Surrogate-model predictions

The Al_Hf–V_Hf complex in monoclinic HfO2 (#14) was studied in ML-estimated HSE06 (remark: shallow levels aren't counted), where its transition level ε(0/-) measured from the VBM equals 1.23 eV.